A fitted model's guesses for possibly hypothetical materials:

compound  space group  system  theory  remark  result
Ba2Ge5N8  Pmn2_1, #31  Ge–Ba exchange defect, charge: 0  ML-r2SCAN meta-GGA  -  antisite pair formation energy (nearby sites) 5.38 eV
Sc2Pd5In  Pbam, #55  -  ML-r2SCAN meta-GGA  -  ωp 3.09 eV
glassy SnGaHfOx (Sn:Ga:Hf = 89:6:5)  -  -  ML-r²SCAN+rVV10  a learned potential made the glass  ΔEf -1.84 eV per atom
NbRh on Ge(110)  -  -  ML-r2SCAN meta-GGA  -  interfacial energy 0.34 J m⁻²